A fitted model's guesses:

compound & symmetry & system & method & remark & result \\
\hline
orthorhombic BaAlCrO$_4$ (001) surface & Pnma, No. 62 & - & ML-r2SCAN meta-GGA & - & E$_{vac}$ − E$_{VBM}$ 4.0 eV \\
monoclinic ordered Mg$_{0.2}$Zn$_{0.8}$O (010) surface & Cc, No. 9 & - & ML-r2SCAN meta-GGA & - & E$_{vac}$ − E$_{VBM}$ 5.9 eV \\
Cs8In3Ga4BiTe16 & C2/c & (31-1) surface & ML-r2SCAN+rVV10 & - & surface energy per unit area 0.3 J/m^2 \\
Sr2ZnBiAs & Cmc21 & - & ML-r2SCAN+rVV10 & - & valence-band hole effective mass 0.26 m_e \\
orthorhombic LiYZrO$_4$ & Pmc2$_1$, No. 26 & - & ML-r2SCAN meta-GGA & - & bulk elastic modulus 120 GPa \\
LaNi$_3$–ZnO(0001) interface & - & - & ML-r2SCAN meta-GGA & - & energy per unit interface area -3.5 J/m^2 \\
junction between PbTiO$_3$ and BiScO$_3$, (001) orientation, at the in-plane lattice constant of LaAlO$_3$ & - & - & an ML model of a dielectric-dependent hybrid + spin-orbit coupling & this method failed a lab check & valence-band offset (first layer minus the second layer) 0.2 eV \\
orthorhombic Ca$_4$C$_7$Cl$_2$ (010) surface & Aem2, No. 39 & - & ML-r2SCAN+rVV10 & - & surface energy per unit area 0.7 J/m^2 \\
CuZn(110) deposited on rutile-structured SiO$_2$(100) & - & - & ML-r2SCAN+rVV10 with HSE06 band edges & - & n-type Schottky barrier 2.4 eV \\
P63/mmc Zr(10-10) on F-43m SiGe(110) & - & - & ML-r2SCAN+rVV10 with HSE06 band edges & this method failed a lab check & n-type Schottky barrier 0.6 eV \\
monoclinic RbScHBV$_2$O$_9$ & P2$_1$, No. 4 & - & ML-r2SCAN meta-GGA & without LO-TO splitting & highest Γ-point phonon frequency 3001 cm^-1 \\
CaZn2Si2 & C2/m & Si and Ca on each other's sites, charge: 0 & ML-r2SCAN meta-GGA & - & formation energy of a close antisite pair 3.3 eV \\
amorphous zirconium-hydrogen (88 at.% Zr and 12 at.% H, 2.272 g/cc) & - & - & ML-r2SCAN meta-GGA & a learned potential made the glass & DC dielectric constant 17 \\
SrCa2O3 & I4/mmm & - & ML-HSE06 hybrid DFT & - & ε$_∞$ 3.3 \\
cubic ordered AlSb$_{0.125}$As$_{0.875}$ & F-43m, No. 216 & interstitial As (As$_\text{i}$) & ML-HSE06 hybrid DFT & further charges may be stable & charge-state transition level (0/-) referenced to the VBM 1.0 eV \\
cubic LiZn$_3$PN$_4$ (100) surface & P-43m, No. 215 & - & ML-r2SCAN meta-GGA & - & surface energy per unit area 1.7 J/m^2 \\
junction between Hg$_{0.6875}$Cd$_{0.0625}$Mg$_{0.25}$S$_{0.6875}$Te$_{0.3125}$ and ZnTe, (110) orientation, at the in-plane lattice constant of GaSb & - & - & ML-HSE06 + spin-orbit coupling & this method failed a lab check & valence-band offset (first layer minus the second layer) -0.4 eV \\
a-Si$_{12.9}$K$_{10}$Zr$_{10.4}$Sr$_{8.3}$O$_{55.5}$N$_{2.9}$ & - & - & ML-r2SCAN+rVV10 & a learned potential made the glass & formation energy E$_f$ -3.1 eV/atom \\
hexagonal Al & P6$_3$/mmc, No. 194 & dilute limit of Au doping & ML-r2SCAN meta-GGA & - & enthalpy of dissolution of the solute from its elemental form -0.4 eV \\
junction between β-AlGa$_{0.75}$In$_{0.25}$O$_3$ and β-Ga$_2$O$_3$, (010) orientation, at the in-plane lattice constant of β-Al$_{0.5}$Ga$_{1.5}$O$_3$ & - & - & an ML model of a dielectric-dependent hybrid + spin-orbit coupling & this method failed a lab check & valence-band offset (first layer minus the second layer) -0.1 eV \\
tetragonal MgNiMoF$_9$ & I-4, No. 82 & - & ML-r2SCAN+U & - & valence-band hole effective mass 21 m_e \\
BaSnRh8S16 & C2/m & at 300 K & ML-r2SCAN meta-GGA & - & lattice contribution to thermal conductivity in the isotopically pure limit 4 W m-1 K-1 \\
orthorhombic Eu$_3$Sc$_2$Ga$_3$O$_{12}$ & Ccc2, No. 37 & - & ML-r2SCAN meta-GGA & - & shear modulus of elasticity 69 GPa \\
amorphous SiO2/HfO2 with an oxide layer of Zr, at 3.6×10¹⁴ cations/cm² & - & - & ML-r2SCAN meta-GGA & a learned potential made the glass; this method failed a lab check; the HfO2 is largely crystalline & threshold voltage shift ΔV$_{th}$ -0.09 V \\